Task: estimate the ML-HSE06 + SOC result for an AlGaAs (Al content 68.75%)/GaP heterostructure, pseudomorphic on GaAs(001) (remark: this method failed a lab check).
Answer: electron barrier from the first layer into the second -0.24 eV